Estimates for ideal, clean interfaces

| Formula | Theory | Remark | Separation work [J/m²] |
|---|---|---|---|
| P63/mmc Ru(10-10) on Pm-3m MgAu(110) | surrogate r2SCAN+rVV10 | - | 3.36 |
| Im-3m V(100) on P6/mmm YSi2(11-20) | surrogate r2SCAN+rVV10 | - | 2.96 |
| V3B4 (001)/AgAlTe2 (110) | surrogate r2SCAN+rVV10 | this method failed a lab check: work of separation | 2.26 |
| TaN (10-10) [P-6m2]/Te2SO7 (010) | surrogate r2SCAN+rVV10 | this method failed a lab check: work of separation | 0.58 |
| Ag (100)/YB4 (100) | surrogate r2SCAN+rVV10 | - | 1.95 |
| P63mc AlN(10-10) on R-3c GaF3(01-12) | surrogate r2SCAN+rVV10 | - | 1.63 |
| Pm-3m VTc(110) on Fm-3m CsF(100) | surrogate r2SCAN+rVV10 | this method failed a lab check: work of separation | 0.51 |
| TmMg (100)/tetragonal YSi2 (101) | surrogate r2SCAN+rVV10 | - | 2.74 |
| HoAs (100)/SrO (100) | surrogate r2SCAN+rVV10 | this method failed a lab check: work of separation | 0.68 |
| Cu2SnTe3 (101)/Nb3Au (111) | surrogate r2SCAN+rVV10 | - | 2.87 |
| CuTe (001)/Ta3B2 (100) | surrogate r2SCAN+rVV10 | - | 1.79 |
| HfC (100)/Si2N2O (010) | surrogate r2SCAN+rVV10 | this method failed a lab check: work of separation | 2.78 |
| Pm-3m LiTl(100) on Fm-3m Al(111) | surrogate r2SCAN+rVV10 | - | 1.27 |
| TaMoN (001)/Tm (10-10) | surrogate r2SCAN+rVV10 | - | 2.51 |
| PdCoO2 (01-12)/LiRhO2 (10-14) | surrogate r2SCAN+rVV10 | this method failed a lab check: work of separation | 2.23 |
| GdVO4 (110)/Ca3BiN (100) | surrogate r2SCAN+rVV10 | - | 1.08 |